At the ML-r2SCAN+rVV10 level, ordered Ba$_2$ZnTe$_{1.2}$S$_{1.8}$ (space group P6$_3$mc) (absolute temperature 300 K) shows an isotopically pure κ$_{ph}$ of 0.99 W m-1 K-1.
At the ML-r2SCAN with HSE06 band edges level, $\mathrm{Sb_{Ge}}$ in Ag$_2$ZnGeSe$_4$ (space group I-4) (remark: further charges may be stable) shows a (+/0) thermodynamic transition level above the valence band edge of 0.91 eV.
According to ML-r2SCAN+rVV10, $\mathrm{V_{K}}^{×}$ in K$_7$Ag$_{36}$Te$_{22}$ (space group Fm-3m) (K-rich conditions) has a formation energy of 2.77 eV.
At the ML-r2SCAN+rVV10 level, Ga17As15 (space group I-43m) shows an estimated E$_{gap}$ of 0.31 eV.